# Output of a DFT surrogate for materials that may not exist

Task: estimate the ML-r²SCAN result for YRhGe (space group Pnma).
Answer: volume-normalised absorption cross-section of a small spherical particle in water over 700–1350 nm 6.58 μm²/μm³